Machine-learning estimates, not calculations

{"compound": "θ-Al2O3", "system": "As-on-O substitution as a nearest neighbour of an interstitial C atom", "method": "ML-predicted HSE06", "remark": "shallow levels aren't counted", "CBM-referenced depth of ε(+2/+1) [eV]": 4.71}
{"compound": "diamond-cubic Ge", "system": "Sn atom occupying a Ge site paired with substitutional Zn on the Ge sublattice", "method": "ML-HSE06", "remark": "shallow levels aren't counted", "CBM-referenced depth of ε(-1/-2) [eV]": 0.57}
{"compound": "monoclinic HfO2", "system": "nearest-neighbour pair of C occupying one Hf site and an extra Li atom between lattice sites", "method": "estimated HSE06", "remark": "shallow levels aren't counted", "transition level below conduction band (+2/+1) [eV]": 5.14}
{"compound": "zinc-blende GaAs", "system": "substitutional Mg on the Ga site adjacent to Na on the Ga sublattice", "method": "ML-predicted HSE06", "remark": "shallow levels aren't counted", "-1/-2 transition level relative to the CBM (downward) [eV]": 0.93}